Predictions of a model fitted to DFT for materials that may not exist:

Ge1 P2 Zn1 (space group P-4m2), (001) face, from the bulk band edges
functional: ML-DFT-r2SCAN
ionization potential (IP): 4.65 eV

C2 Cr1 Sc1 (space group Pnma)
functional: ML-DFT-r2SCAN
room-temperature resistivity: 77 μΩ cm

junction between YAlxSc1−xO3 (x = 0.5) and SrHfxTi1−xO3 (x = 0.25), pseudomorphic on KTa0.75Nb0.25O3(001)
functional: an ML model of a dielectric-dependent hybrid+SOC
remark: this method failed a lab check
valence band discontinuity ΔE_v (positive if higher in YAl0.5Sc0.5O3): -0.15 eV

As4 Li2 Na3 Ni1 Sr1 V1 (space group P1)
functional: ML-DFT-r2SCAN
estimated VBM–CBM gap: 0.36 eV

amorphous 56.2La2O3-43.8WO3 (mol%)
functional: ML-r2SCAN with HSE06's shift
remark: a learned potential made the glass; this method failed a lab check
estimated Tauc gap: 4.41 eV

Ag1 As1 Ni1 (space group P21/c), (100) face
functional: ML-DFT-r2SCAN
work function φ: 4.65 eV

PtTe/diamond(110) Schottky contact
functional: ML-r2SCAN with HSE06 band edges
remark: this method failed a lab check
n-SBH: 3.96 eV

Al26 In1 P27 (space group F-43m)
functional: ML-B3LYP
ΔE_f: -0.76 eV/atom

F24 Sb2 Zn1 Zr3 (space group P21)
functional: ML-DFT-HSE06
estimated VBM–CBM gap: 6.95 eV

amorphous Ge50Ga13Te24S13
functional: ML-r2SCAN+D3
remark: a learned potential made the glass
E_form: -0.09 eV/atom

I4/mcm Mo5Ge3(101) on Pnma YF3(101)
functional: ML-r2SCAN+rVV10
remark: this method failed a lab check
separation work: 0.80 J/m^2

La2NiCoO6 (space group P21/c)
functional: ML-r2SCAN+U and HSE06
ε_s: 22.6

Mg11 S8 Se4 Tl1 (space group P1)
functional: ML-DFT-r2SCAN
hole eff. mass: 3.5 m_e

F6 Ir1 Mg1 (space group R-3), (10-11) face, from the bulk band edges
functional: ML-DFT-HSE06
ionization potential (IP): 9.05 eV

Ag1 Ba1 S3 Sc1 (space group Cmcm), P_S
functional: ML-DFT-HSE06
remark: further charges may be stable
E(+/0) - E_VBM: 0.23 eV

MgIn4Pd2 (space group P4/nbm)
functional: ML-DFT-r2SCAN
ω_p: 5.81 eV

Mo3 Se4 Te2 (space group P-6m2), v_Se
functional: ML-r2SCAN+rVV10 with HSE06 band edges
remark: further charges may be stable
acceptor ionization energy (0/-): 0.73 eV

In1 Rh3 Ti4 (space group P63/mmc), (0001) face
functional: ML-RPBE
RPBE ΔE_ads(*H): -0.71 eV

Bi1 Co1 F5 (space group C2/c)
functional: ML-DFT-HSE06
estimated VBM–CBM gap: 4.70 eV

triclinic Ca2V2O7(100) on tetragonal SnO2(100), fit 2
functional: ML-r2SCAN+rVV10 with HSE06 band edges
valence band discontinuity ΔE_v (positive if higher in Ca2V2O7): -0.09 eV

Ti(0001)/Cu2O(111)
functional: ML-r2SCAN+rVV10 with HSE06 band edges
n-SBH: 0.86 eV

Fr2 Pu3 Se6 (space group R-3m)
functional: ML-r2SCAN+rVV10
ΔE_f: -1.79 eV/atom

Pt(111)/TaSi2(0001)
functional: ML-r2SCAN+rVV10
remark: this method failed a lab check
ideal work of separation (W_sep): 5.23 J/m^2

junction between β-(InxAl1−x)2O3 (x = 0.125) and β-(AlxGa1−x)2O3 (x = 0.125), pseudomorphic on β-Ga2O3(−201)
functional: an ML model of a dielectric-dependent hybrid+SOC
remark: this method failed a lab check
valence band discontinuity ΔE_v (positive if higher in β-In0.25Al1.75O3): -0.22 eV